Surrogate-model predictions

ML-predicted r²SCAN+rVV10 run on Sn(101) (I41/amd) covered by Pd2Si(0001) (P-62m) finished: work of interfacial separation = 2.17 J/m2
ML-predicted r²SCAN+rVV10 run on SiO2(001) (I-42d) covered by Ba2ZrS4(001) (I4/mmm) finished: work of interfacial separation = 1.87 J/m2
ML-predicted r²SCAN+rVV10 run on Fm-3m LaTe(100) on I-42d AgAlS2(110) (remark: this method failed a lab check: work of separation) finished: work of interfacial separation = 0.88 J/m2
ML-predicted r²SCAN+rVV10 run on PbI2(0001) (P63mc) covered by CaHBr(001) (P4/nmm) finished: work of interfacial separation = 0.19 J/m2
ML-predicted r²SCAN+rVV10 run on GaSe(0001) (P63/mmc) covered by LaMg3(100) (Fm-3m) (remark: this method failed a lab check: work of separation) finished: work of interfacial separation = 0.6 J/m2
ML-predicted r²SCAN+rVV10 run on Fm-3m Cu(100) on R3m KNO3(11-20) (remark: this method failed a lab check: work of separation) finished: work of interfacial separation = 0.6 J/m2
ML-predicted r²SCAN+rVV10 run on Nb5Se4(100) (I4/m) covered by Cu(100) (Fm-3m) finished: work of interfacial separation = 0.96 J/m2
ML-predicted r²SCAN+rVV10 run on TaSi2(0001) (P6422) covered by ScPt(111) (Pm-3m) finished: work of interfacial separation = 3.6 J/m2
ML-predicted r²SCAN+rVV10 run on Nb3Si2(100) (P4/mbm) covered by Co2MnGa(110) (Fm-3m) finished: work of interfacial separation = 3.95 J/m2
ML-predicted r²SCAN+rVV10 run on Pt(001) on top of α-cristobalite-structured SiO2(001) (remark: this method failed a lab check: a work of adhesion's change between two substrates) finished: work of separation (WoS) = 1.85 J/m2
ML-predicted r²SCAN+rVV10 run on Mg2PN3(100) (Cmc21) covered by Pt(111) (Fm-3m) (remark: this method failed a lab check: work of separation) finished: work of interfacial separation = 1.93 J/m2
ML-predicted r²SCAN+rVV10 run on Fm-3m LaH2(111) on Pnma PtSi(101) finished: work of interfacial separation = 2.46 J/m2
ML-predicted r²SCAN+rVV10 run on ZrSe3(001) (P21/m) covered by LaRh2(111) (Fd-3m) (remark: this method failed a lab check: work of separation) finished: work of interfacial separation = 1.87 J/m2
ML-predicted r²SCAN+rVV10 run on AlInAs2(100) (P-4m2) [zincblende (110)] covered by Nb3Sn(110) (Pm-3n) (remark: this method failed a lab check: work of separation) finished: work of interfacial separation = 2.62 J/m2
ML-predicted r²SCAN+rVV10 run on P6/mmm LaCu2(0001) on P63/mmc Nb2GaC(0001) finished: work of interfacial separation = 3.97 J/m2
ML-predicted r²SCAN+rVV10 run on InSe(0001) (P63/mmc) covered by B(01-12) (R-3m) finished: work of interfacial separation = 1.9 J/m2
ML-predicted r²SCAN+rVV10 run on HfTe2(0001) (P-3m1) covered by CoGe(001) (C2/m) finished: work of interfacial separation = 1.28 J/m2
ML-predicted r²SCAN+rVV10 run on Ca3SnO(110) (Pm-3m) covered by LaH2(110) (Fm-3m) (remark: this method failed a lab check: work of separation) finished: work of interfacial separation = 1.26 J/m2
ML-predicted r²SCAN+rVV10 run on I4/mmm NbPd3(112) on I4/mmm In(001) finished: work of interfacial separation = 2.48 J/m2
ML-predicted r²SCAN+rVV10 run on Te2SO7(010) (Pmn21) covered by Mo(100) (Im-3m) (remark: this method failed a lab check: work of separation) finished: work of interfacial separation = 1.1 J/m2
ML-predicted r²SCAN+rVV10 run on R3c BiFeO3(11-20) on Fm-3m Li2Te(110) finished: work of interfacial separation = 1.02 J/m2
ML-predicted r²SCAN+rVV10 run on Cu2WS4(001) (I-42m) covered by FeRh(100) (Pm-3m) (remark: this method failed a lab check: work of separation) finished: work of interfacial separation = 1.74 J/m2
ML-predicted r²SCAN+rVV10 run on Cmcm NiB(111) on Pm-3m NbIr3(100) finished: work of interfacial separation = 4.68 J/m2
ML-predicted r²SCAN+rVV10 run on HfW2(110) (Fd-3m) covered by Li(110) (Im-3m) finished: work of interfacial separation = 2.3 J/m2